Rough figures, taken from calculations and perturbed at random.

Within the approximate r²SCAN approximation, the E(Si site, bulk Si0.5Ge0.5) − E(main interface site) for substitutional Bi on Ge or Si sites at the Si0.5Ge0.5/Ge(001) interface (1.55 x 10^14 cm^-2) (remark: the alloy is an ordered stand-in) takes the value 0.0 eV.
Result for orthorhombic Ta3N5(001) with an orthorhombic Sr2GeSe4(010) overlayer, approximate r2SCAN+rVV10 with HSE06 band edges level, valence-band edge of the film above that of the substrate: about -0.70 eV.
If you need the metastable (2+/+) charge transition level below the CBM for an O dopant on a C site complexed with an O dopant on a C site in 4H-silicon carbide (#186), approximate HSE06 gives 0.9 eV.
Turning to La on Al's site next to a vacancy of O in α-Al2O3 (R-3c), the approximate r²SCAN (-/2-) charge transition level above the VBM amounts to about 6.92 eV.
Property: E_bind (positive = bound) for (N_O–Vac_O)•••• formed from N_O•• + Vac_O••; system: N on O's site next to a vacancy of O in rutile GeO2 (P42/mnm) (remark: N_O–v_O(+4) may not be converged); approximate PBE0 value: 0.1 eV.
For the upper-bound estimate of the three-dimensional migration energy barrier of Fe migration by the vacancy mechanism in La2O3 (P-3m1, hexagonal, on La's site, paired with a vacancy of La, charge -3, unpaired electrons: 5), approximate r²SCAN yields about 1.78 eV.
